Calculated results with some random noise added

Compound; Case; Method; Migration energy (in all three dimensions) [eV]
fluorite CaF2; Br in interstitial configuration with charge +1; approximate r2SCAN; 0.76